monoclinic Ba<sub>2</sub>Au<sub>6</sub>InGa (C2/m, monoclinic)
functional: ML-r²SCAN
bulk modulus: 64 GPa

AuNiIn2 (Cmcm)
functional: ML-r²SCAN
bulk modulus: 105 GPa